Output of a DFT surrogate for possibly hypothetical materials:

Task: estimate the ML-HSE result for a vacancy on the Rb sublattice (VRb) in Rb2In2Se3S (C2) (remark: further charges may be stable).
Answer: E(−/0) - E_VBM 0.45 eV

Q: What does ML-r²SCAN give for NbCr4C2N (R-3m)?
A: The ħω_p is 2.24 eV.

Q: What does ML-r²SCAN give for PtTe on a ZnO (0001) substrate?
A: The specific interface energy γ_i is 1.03 J/m2.

Task: estimate the ML-r²SCAN result for a crystalline ZrAlN2 gate electrode on a-HfO2 (remark: a learned potential made the glass; this method failed a lab check).
Answer: Φ_m,eff 3.41 eV

Q: What does ML-r2SCAN+rVV10 give for amorphous Si52N31O10H7 (2.353 g/cc) (remark: a learned potential made the glass)?
A: The E_form is -0.88 eV atom⁻¹.

Q: What does ML-HSE06 with spin–orbit coupling give for an InAlAs (12.5% In)/In0.5Al0.3125Ga0.1875P heterostructure on GaAs(001) (remark: this method failed a lab check)?
A: The valence band offset E_v(In0.125Al0.875As) − E_v(In0.5Al0.3125Ga0.1875P) is 0.25 eV.

Q: What does ML-r2SCAN+rVV10 give for RaLaAgTeSe2 (Cmcm)?
A: The formation energy is -1.73 eV atom⁻¹.

Q: What does ML-r2SCAN on a learned potential's paths give for interstitial C diffusion in scandium niobium carbide Sc2Nb3C4 (R3m) (path: the easiest)?
A: The migration energy barrier is 1.33 eV.